Estimates, from a fitted model

# ML-estimated bulk modulus [GPa]; ML-estimated thermal conductivity [W/(cm K)]
Se₄Ti₅ is 77 0.0230
H₃SmCo₃As₃N₁₅ is 49.3 0.0324
Ba₂ZrSnGe₂O₁₀ is 99 0.0157
GdRhB₃ (#107) is 172 0.169
Tl₂NiF₆ (#225) is 35.7 0.0117
Mn₂F₇ is 17.5 0.0277
Cs₂ClO₃ is 18.2 0.0066
TiNbSi (#229) is 166 0.192
CeCoPd3 is 139 0.0377
Al₀.₂Ga₀.₈AsO₄ is 39.0 0.0439
Be₃Ga₁.₉₆Cr₀.₀₄Ge₆O₁₈ is 151 0.070
ZrMg4As2 is 68 0.071
BeH is 41.2 0.57
V₀.₈₅Cr₀.₁₅ is 165 0.335
NdZnAs is 80 0.0243
Li₃Ba₂NbN₄ is 68 0.0214